SiSe2 in I-42d, Al on Si's site
functional: ML-r2SCAN+rVV10 with HSE06 band edges
remark: further charges may be stable
charge-state transition level (0/−1) under the CBM: 2.8 eV

KCoBr3 in Pnma, at 300 K
functional: ML-r2SCAN+U+rVV10
lattice heat diffusivity: 0.6 mm²/s

Zr2MnAl16FeB2 in P1
functional: ML-r2SCAN
sound velocity vT (shear mode): 4.6 km/s

Rh₆IrSi in P4/mmm, tetragonal
functional: ML-r2SCAN
second-order elastic constant C66: 168 GPa